Estimates for ideal, clean interfaces

With ML-estimated r2SCAN+rVV10, we obtain for Pnma Pt3Ge2(100) on R-3m YOF(0001) (remark: this method failed a lab check: work of separation) a work of separation of 0.45 J/m².
Calculations on Fm-3m Rh(100) on top of I4/mcm Ba3SiO5(001) with ML-estimated r2SCAN+rVV10 (remark: this method failed a lab check: work of separation) yield a work of separation of 1.32 J/m².
With ML-estimated r2SCAN+rVV10, we obtain for Fm-3m Rb2TeCl6(100) on top of Pna21 ZnSiN2(010) a work of separation of 0.43 J/m².
Calculations on Pm-3m LaPb3(110) on Fm-3m LaBi(100) with ML-estimated r2SCAN+rVV10 yield a work of separation of 1 J/m².
With ML-estimated r2SCAN+rVV10, we obtain for the Cr(110)–BaO-terminated BaTiO3(001) (cubic perovskite structure) interface (remark: this method failed a lab check: a work of adhesion's change between two substrates) a work of separation of 0.88 J/m².
Calculations on Pm-3n Mo3Ga(110) on top of Im-3 IrAs3(110) with ML-estimated r2SCAN+rVV10 (remark: this method failed a lab check: work of separation) yield a work of separation of 3.81 J/m².
Calculations on P-31m Ta2N(11-2-1) on top of I-42d AgInSe2(110) with ML-estimated r2SCAN+rVV10 (remark: this method failed a lab check: work of separation) yield a work of separation of 2.09 J/m².
Calculations on I4/mmm Tb2O2Te(103) on top of Fm-3m BaF2(111) with ML-estimated r2SCAN+rVV10 yield a work of separation of 0.73 J/m².
Calculations on P21/m MoTe2(001) on top of I-42d MgSiAs2(110) with ML-estimated r2SCAN+rVV10 (remark: this method failed a lab check: work of separation) yield a work of separation of 0.23 J/m².
Calculations on P6/mmm MgB2(10-10) on top of P-4m2 Ga2AsP(100) [zincblende (110)] with ML-estimated r2SCAN+rVV10 (remark: this method failed a lab check: work of separation) yield a work of separation of 2.36 J/m².
With ML-estimated r2SCAN+rVV10, we obtain for P-6m2 MoP(10-11) on P42/mnm TaO2(100) a work of separation of 1.78 J/m².
With ML-estimated r2SCAN+rVV10, we obtain for Cmcm Pd3Te2(110) on top of R-3m NaYS2(0001) (remark: this method failed a lab check: work of separation) a work of separation of 0.6 J/m².
With ML-estimated r2SCAN+rVV10, we obtain for Cmcm FeAl6(001) on top of P63/mmc Ta4AlC3(0001) a work of separation of 4.02 J/m².
Calculations on P6/mmm LaCu2(10-11) on Cmcm ScGe(001) with ML-estimated r2SCAN+rVV10 yield a work of separation of 1.92 J/m².
With ML-estimated r2SCAN+rVV10, we obtain for Fm-3m Cu(100) on top of I-4 ZnAl2Se4(100) (remark: this method failed a lab check: work of separation) a work of separation of 0.82 J/m².
With ML-estimated r2SCAN+rVV10, we obtain for Cmcm TiSi2(021) on Pm-3m TiRe(100) a work of separation of 5.41 J/m².
With ML-estimated r2SCAN+rVV10, we obtain for Pca21 PtGeSe(010) on I-42d AgGaSe2(101) a work of separation of 0.66 J/m².
Calculations on I41/amd YVO4(100) on top of I-42d CuBSe2(101) with ML-estimated r2SCAN+rVV10 yield a work of separation of 0.59 J/m².
With ML-estimated r2SCAN+rVV10, we obtain for Pm-3m Fe4N(110) on Fm-3m InTe(110) a work of separation of 1.88 J/m².
With ML-estimated r2SCAN+rVV10, we obtain for the Os(0001)–Ni2Si(101) (Co2Si structure) interface (remark: this method has passed no lab check, and failed one on pairs that react) a work of separation of 4.79 J/m².
Calculations on Fm-3m PaN(100) on top of Pm-3n Nb3Au(100) with ML-estimated r2SCAN+rVV10 yield a work of separation of 2.75 J/m².
Calculations on P-1 Ca2V2O7(001) on top of C2/m ZnV2O6(001) with ML-estimated r2SCAN+rVV10 yield a work of separation of 0.98 J/m².
Calculations on R-3c Zr3O(0001) on Im-3m Na(110) with ML-estimated r2SCAN+rVV10 yield a work of separation of 1.32 J/m².
With ML-estimated r2SCAN+rVV10, we obtain for P63/mmc PdTe(10-10) on top of P4/nmm NaMgAs(101) (remark: this method failed a lab check: work of separation) a work of separation of 0.65 J/m².
Calculations on P63/mcm Ti5Si3(10-10) on Fm-3m Rb2TeCl6(110) with ML-estimated r2SCAN+rVV10 (remark: this method failed a lab check: work of separation) yield a work of separation of 2.49 J/m².
Calculations on the Bi(0001)–Ti-terminated Ti2AlC(0001) (211 MAX structure) interface with ML-estimated r2SCAN+rVV10 (remark: this method has passed no lab check, and failed one on pairs that react) yield a work of separation of 2.24 J/m².
Calculations on Fm-3m ScB12(111) on top of Pm-3m PrCd(100) with ML-estimated r2SCAN+rVV10 yield a work of separation of 3.96 J/m².
With ML-estimated r2SCAN+rVV10, we obtain for Pm-3m HfIr3(100) on top of I4/mmm TiAl3(112) a work of separation of 5.35 J/m².
With ML-estimated r2SCAN+rVV10, we obtain for Fm-3m Ni(110) on top of P42/mnm MnO2(100) (remark: this method failed a lab check: work of separation) a work of separation of 1.97 J/m².
Calculations on Fd-3m LiGa(110) on top of P6/mmm YCu5(0001) with ML-estimated r2SCAN+rVV10 yield a work of separation of 2.27 J/m².
Calculations on Pm-3m CoGa(110) on top of Fmmm Cs2P3(001) with ML-estimated r2SCAN+rVV10 (remark: this method failed a lab check: work of separation) yield a work of separation of 0.41 J/m².
With ML-estimated r2SCAN+rVV10, we obtain for Immm Sr2PdO3(001) on R3m Sb2TeSe2(0001) a work of separation of 0.44 J/m².